Estimates, from a fitted model

For each compound: ML-estimated band gap [eV]; ML-estimated bulk modulus K [GPa]; ML-estimated volume per atom [Å³]; ML-estimated formation energy [eV/atom]
K2PtS3: 1.68, 29.5, 25.0, -0.92
Cu2PdSe2: 0.55, 80, 17.66, -0.26
KSbTe2: 0.50, 24.1, 35.5, -0.56
Ga1.13As0.87S0.3: 1.62, 68, 22.3, -0.53
Rb5Ni6Ag3S10: 1.14, 30.9, 22.2, -0.70
CdBrCl: 5.03, 21.9, 26.8, -1.23
Ca2VH7PbO9: 3.48, 48.7, 10.60, -1.76
ErBSb2O8: 3.54, 136, 11.84, -2.36
Na3.2Ag0.8IrO4: 1.05, 54, 13.57, -1.28
ZnCd3Ag6Ge3S13: 2.25, 58, 22.4, -0.47
Ba2Y0.5Fe0.5SbO6: 2.42, 136, 14.31, -2.70
In0.8CuGa0.2Se2: 1.10, 58, 23.8, -0.53
NdScTe3: 0.48, 51, 30.0, -1.55
CrGaCu8GeSe9: 0.96, 66, 20.1, -0.38
PCuSF2: 3.22, 24.7, 16.65, -1.41
CsYS2: 3.89, 46.1, 28.8, -2.17
LiSiO3: 7.62, 69, 11.25, -2.81
Tb1.94Ho0.06O3: 4.59, 146, 15.35, -3.85
Sr0.99Eu0.01In2O4: 3.80, 150, 13.12, -2.33
Cu0.381Ag0.254Ga0.62Ge0.375S2: 2.44, 58, 20.4, -0.63
Cu1.84Pd0.16CdSnO4: 1.81, 126, 13.71, -1.19
Mg0.94Cd0.06AgAs: 0.54, 65, 19.93, -0.36
CaSiAg2S4: 2.28, 54, 21.0, -0.98
tellurium dibromide (TeBr2) (C2/m): 1.88, 14.3, 33.6, -0.33
Cu0.5GePb0.4375In1.3125S4: 1.75, 42.1, 23.0, -0.57
EuCu2PbSe4 (Ama2): 1.00, 50, 23.8, -0.84
ErH6N2Cl0.18I2.82: 3.14, 15.5, 18.82, -0.80
CdSiAg2S4: 2.72, 61, 21.9, -0.57
Be0.85Mg0.15Ag2SnSe4: 1.63, 51, 24.4, -0.43
SbCs0.09I2.91: 2.12, 10.3, 42.3, -0.32
Lu0.36Nd0.64VO4: 3.55, 124, 13.89, -3.14
Cl0.95Br0.05: 3.09, 6.8, 28.1, -0.13